Predictions of a model fitted to DFT (not simulated directly)

Formula  Symmetry  Theory  Intrinsic resistivity at 300 K [μΩ-cm]
orthorhombic Nb2 Pt1 Ti5  Pmmm, orthorhombic  ML-DFT-PBEsol  76
monoclinic Ba4 Ga1 Pd1  C2/c, monoclinic  ML-DFT-PBEsol  151
orthorhombic Ag1 Au1 Cs2  Amm2, orthorhombic  ML-DFT-PBEsol  42.0
cubic Co1 Ge2 Li1  Fm-3m, cubic  ML-DFT-r2SCAN  28.9
cubic C1 Ir3 Nd1  Pm-3m, cubic  ML-DFT-r2SCAN  21.9
cubic In1 Ni4 Sn1  F-43m, cubic  ML-DFT-r2SCAN  21.0
tetragonal Ga2 Pd2 Pr1  I4/mmm, tetragonal  ML-DFT-r2SCAN  29.4
orthorhombic Ca1 Co2  Imma, orthorhombic  ML-DFT-r2SCAN  21.3
hexagonal Al6 Hg3 Mn1 Ti6  P6_3/mmc, hexagonal  ML-DFT-r2SCAN  83
rhombohedral B3 Co1 Cr2 N3 Nb5  R-3m, rhombohedral  ML-DFT-r2SCAN  70
Ho2SbPPt2  P63/mmc  ML-DFT-r2SCAN  50
tetragonal Ag2 Al3 B6 Ca2 Co7 Ga4  I4/mmm, tetragonal  ML-DFT-r2SCAN  20.2
hexagonal Al2 W5  P6_3/mcm, hexagonal  ML-DFT-r2SCAN  37.5
monoclinic Pd2 Rh1 Sr8  C2/m, monoclinic  ML-DFT-r2SCAN  40.4
CaCr6Ge6  Fmm2  ML-DFT-r2SCAN  125
orthorhombic Fe3 Ir2 La1 Y5  Pbcn, orthorhombic  ML-DFT-r2SCAN  153
orthorhombic Ir2 Ta1  Pnma, orthorhombic  ML-DFT-r2SCAN  51
orthorhombic Al1 Ge1 Ni4  Cmmm, orthorhombic  ML-DFT-r2SCAN  10.9
rhombohedral Co5 Ga1 Mn4  R-3m, rhombohedral  ML-DFT-r2SCAN  41.9
C15 KBi2  -  ML-DFT-PBEsol  27.5
rhombohedral Hf2 Sn7 Sr2  R3m, rhombohedral  ML-PBEsol + spin-orbit coupling  77
IrPdH  Pnma  ML-DFT-r2SCAN  17.8
MnScHf3N5  P1  ML-DFT-r2SCAN  52
YCuGe2  P4/nmm  ML-DFT-r2SCAN  29.6
hexagonal Cs1 Ga11 Pd8 Pt10 Zn2  P-6m2, hexagonal  ML-DFT-r2SCAN  19.9
HfNb3S2  P-62m  ML-PBEsol + spin-orbit coupling  69
orthorhombic Co4 Ga3 Zn1  Pmmm, orthorhombic  ML-DFT-PBEsol  7.4
tetragonal Cu2 In1 La1 Pd2  P4/mmm, tetragonal  ML-DFT-r2SCAN  17.7
triclinic Co18 Cu1 Ga10 In5 Zn2  P-1, triclinic  ML-DFT-r2SCAN  17.9
triclinic B32 Lu8 Mn3 Rh1 Ta4  P1, triclinic  ML-DFT-r2SCAN  36.3
orthorhombic Pd3 S1  Pmmn, orthorhombic  ML-DFT-r2SCAN  48
NbIr4Zn3  P422  ML-DFT-r2SCAN  11.9